A machine-learned model estimated all of the following values to approximate the stated functional; they are not calculations or measurements. Some random noise has been added.

The estimated r2SCAN+rVV10 data give the relaxed separation work (lower of the values for leaving the impurity on the film or on the substrate) for the Cu₃Au(111)/MgO(001) interface after the addition of S at a coverage of 0.38 ML (remark: this method failed a lab check: a work of adhesion's change between two substrates) as about 0.6 J/m^2.
The estimated r2SCAN meta-GGA relaxed work of separation for the Cu(001)/4H-type SiC(112̄0) interface with 2.8 atoms/nm² of O (remark: not checked against measurements) is about 2.7 J/m^2.
For Rh(001) on rutile-type TiO₂(110) with 2.6e14 F atoms per square centimetre where the two meet (remark: not checked against measurements), the estimated r2SCAN meta-GGA work of separation (relaxed separated slabs minus the joined interface, per unit area, with the impurity on its preferred side) is about 1.3 J/m^2.
At the estimated r2SCAN meta-GGA level, the interfacial work of separation for the Na(110)/SrF₂(111) interface with 9.7 S atoms per square nanometre (remark: not checked against measurements) is 0.1 J/m^2.
Within estimated r2SCAN meta-GGA, the relaxed adhesion energy (work per area to split the interface, minimized over which surface keeps the impurity) for TiN(001) on TaN-terminated Ta₂N(112̄1) with F at 0.38 monolayer coverage between them (remark: not checked against measurements) comes to 0.56 J/m^2.
The estimated r2SCAN+rVV10 data give the relaxed work of separation (cost per unit area of detaching the film, with the impurity on the more favourable face) for Si₂N₂O(010) coated with Cr(110), with 8.1 atoms/nm² of O at the boundary (remark: this method failed its lab check) as 1.8 J/m^2.
Estimated r2SCAN+rVV10 | Zr-terminated ZrB₂(0001) coated with Ru(0001), with C at 10.3 atoms per nm² at the boundary (remark: this method has passed no lab check, and failed one on pairs that react) | impurity-modified work of separation | 6.12 J/m^2
Here the impurity-modified work of separation for an interface holding Cr at a dose of 6.2e14 cm^-2 between CoAl(110) and MoB₂(011̄2) (remark: not checked against measurements) is given by estimated r2SCAN meta-GGA as about 3.80 J/m^2.
Result for the In(101)/ZnO(112̄0) stack with a sheet density of 3.4e14 Cl atoms per cm² between the layers (remark: not checked against measurements), estimated r2SCAN meta-GGA level, relaxed work of separation: about 0.7 J/m^2.
Going by estimated r2SCAN+rVV10, the work of separation after relaxation for the Ag(001)-on-V-terminated SrVO₃(001) interface carrying 12.3 atoms/nm² of B (remark: this method has passed no lab check, and failed one on pairs that react) should be 2.0 J/m^2.
Note that the estimated r2SCAN meta-GGA relaxed interfacial work of separation for the interface between Bi(0001) and V-terminated V₂AlC(0001) containing 3.5 atoms/nm² of S (remark: not checked against measurements) is 0.80 J/m^2.
Using estimated r2SCAN meta-GGA, we find that the impurity-modified work of separation for Ag(111) on RuO₂(110) with 3.4 atoms of S per square nanometre where the two meet (remark: not checked against measurements) is about 0.9 J/m^2.
With estimated r2SCAN meta-GGA, the relaxed work of separation (cost per unit area of detaching the film, with the impurity on the more favourable face) for Ir(111)/tetragonal zirconia-type HfO₂(101) with 0.57 ML of F between film and substrate (remark: not checked against measurements) is about 1.79 J/m^2.
